Task: estimate the ML-HSE06 + spin-orbit coupling result for the Al0.875Ga0.125As0.9375P0.0625–InP heterointerface, (110) orientation, at the in-plane lattice constant of GaAs (remark: this method failed a lab check).
Answer: conduction band offset (InP relative to Al0.875Ga0.125As0.9375P0.0625) -0.30 eV

Task: estimate the ML-HSE06 + spin-orbit coupling result for Si0.84375Ge0.15625/Si0.6875Ge0.3125 on GaAs(110) (remark: this method failed a lab check).
Answer: conduction band offset (Si0.6875Ge0.3125 relative to Si0.84375Ge0.15625) 0.11 eV

Q: What does ML-HSE06 + spin-orbit coupling give for the InAs1−xPx (x = 0.875)–In0.375Al0.625As0.75Sb0.25 heterointerface, (001) orientation, at the in-plane lattice constant of InP (remark: this method failed a lab check)?
A: The conduction band offset (In0.375Al0.625As0.75Sb0.25 relative to InAs0.125P0.875) is 0.52 eV.

Task: estimate the ML-HSE06 + spin-orbit coupling result for the ZnxCd1−xSe (x = 0.4375)–Zn0.3125Mg0.6875S0.0625Se0.9375 heterointerface, (001) orientation, at the in-plane lattice constant of Zn0.25Cd0.75Se (remark: this method failed a lab check).
Answer: conduction band offset (Zn0.3125Mg0.6875S0.0625Se0.9375 relative to Zn0.4375Cd0.5625Se) 0.78 eV

Q: What does ML-HSE06 + spin-orbit coupling give for the InxAl1−xP (x = 0.5625)–AlxGa1−xAs (x = 0.375) heterointerface, (001) orientation, at the in-plane lattice constant of GaAs (remark: this method failed a lab check)?
A: The conduction band offset (Al0.375Ga0.625As relative to In0.5625Al0.4375P) is 0.12 eV.

Q: What does ML-HSE06 + spin-orbit coupling give for the InxAl1−xP (x = 0.625)–GaAs0.5625P0.375Sb0.0625 heterointerface, (001) orientation, at the in-plane lattice constant of GaAs (remark: this method failed a lab check)?
A: The conduction band offset (GaAs0.5625P0.375Sb0.0625 relative to In0.625Al0.375P) is -0.12 eV.

Task: estimate the ML-HSE06 + spin-orbit coupling result for the InP–Ge heterointerface, (001) orientation, at the in-plane lattice constant of InP (remark: this method failed a lab check).
Answer: conduction band offset (Ge relative to InP) -0.20 eV

Q: What does ML-HSE06 + spin-orbit coupling give for the InP–AlAs heterointerface, (001) orientation, at the in-plane lattice constant of GaAs (remark: this method failed a lab check)?
A: The conduction band offset (AlAs relative to InP) is 0.30 eV.